Estimates from a network trained on simulations (not simulated directly).

When the K$_{2}$ThSi$_{2}$(111) surface (space group Fddd, no. 70) is calculated with ML-r2SCAN meta-GGA, the E$_{surf}$ is 0.36 J m-2.
When the (213) surface of Mg2YSbN4 (space group I-4) is calculated with ML-r2SCAN meta-GGA, the E$_{surf}$ is 1.70 J m-2.
When the Sn$_{7}$Au$_{8}$P$_{9}$(100) surface (space group Pc, no. 7) is calculated with ML-r2SCAN meta-GGA, the E$_{surf}$ is 0.59 J m-2.
We ran ML-r2SCAN+rVV10 on the In$_{2}$Mg$_{3}$(10$\bar{1}$1) surface (space group R$\bar{3}$m, no. 166) and found that its E$_{surf}$ is 0.70 J m-2.